These calculated values have been blurred a little, so none is exact.

Based on approximate DFT (r2SCAN), the ΔE_seg per defect for a (314̄0) GB in Ru (form II) with C_Ru at the loose site is estimated at 0.94 eV.
At the approximate r²SCAN+rVV10 with HSE06 band edges level, the Ec(film) - Ec(substrate) for a MoS₂(0001) (R3m)/ZnSe(110) (F4̄3m) junction is -0.4 eV.
Turning to Te in place of Ge or Si at the interface of Si0.5Ge0.5 on Si(110) (1.19×10¹⁴ per cm²) (remark: the alloy is an ordered stand-in), the approximate hybrid DFT (HSE06) impurity segregation energy (interface minus bulk Si₀.₅Ge₀.₅) amounts to about 0.04 eV.
We report the approximate DFT (r2SCAN) interfacial segregation energy (Si bulk reference) for the Br interstitial at the interface between the Si layer and the underlying Si₀.₇₅Ge₀.₂₅(001) (1.66×10¹⁴ cm⁻²) (remark: the alloy is an ordered stand-in) as about -0.02 eV.
The value we adopt for the approximate r²SCAN+rVV10 with HSE06 band edges Ev(bottom layer) - Ev(top layer) of PtSe2 on WTeS (remark: this method failed a lab check: barrier for holes) is about -0.36 eV.
For the (B_Be–Hᵢ) defect complex in wurtzite BeO, approximate hybrid DFT (HSE06) gives the metastable E(2+/1+) - E_VBM as about 5.13 eV.
The approximate PBE0 value of the E(1+/0) - E_VBM for Ta_Hf in monoclinic HfO₂ is 4.5 eV.
Using approximate DFT (r2SCAN), we find that the upper-bound migration barrier for 3D percolation for interstitial S (Sᵢ) diffusion in zircon-type HfSiO₄ (doubly negative) (remark: In r2SCAN a form with the displaced host atom further from the guest, or the host further rearranged, lies up to 0.7 eV below the lowest compact form) is about 0.4 eV.
What does approximate hybrid DFT (HSE06) give for the binding energy of the complex for neutral pair from neutral constituents (isolated defects minus complex) of the (Be_Ga–F_N) defect complex in alpha-GaN? about 3.76 eV.
The approximate r²SCAN with hybrid band edges data give the conduction band offset (CBO, barrier for electrons) for the a-MgSiO₃/Si insulator-semiconductor interface (remark: a learned potential made the glass; this method failed its lab check) as about 2.54 eV.
The approximate HSE06 + spin-orbit coupling functional places the Ev(first layer) - Ev(second layer) for the GaAs₁₋ₓPₓ (x = 0.375)/AlAs₁₋ₓPₓ (x = 0.3125) heterojunction grown on AlAs₀.₆₈₇₅P₀.₃₁₂₅(001) at about 0.8 eV.
Note that the approximate r²SCAN+rVV10 with HSE06 band edges Ec(film) - Ec(substrate) for I-4 InPS4(100) on Fm-3m ZrO2(111) is 0.15 eV.
We consider Pnnm CuSe2(101) on Pnnm PtO2(110) (remark: this method failed a lab check: a barrier's change between two metals on one substrate), for which the approximate r²SCAN+rVV10 with HSE06 band edges ΦBp is about 0.7 eV.
